According to ML-r²SCAN+rVV10, Rb₃Ca₃UTe₇ [P4₂22] (at 300 K) has a heat capacity weighted anharmonic linewidth percent of frequency of 1.9. According to ML-r2SCAN, GaAl<sub>2</sub>(VO<sub>4</sub>)<sub>3</sub> [No. 5] has a hole density of states mass of 9 m_e.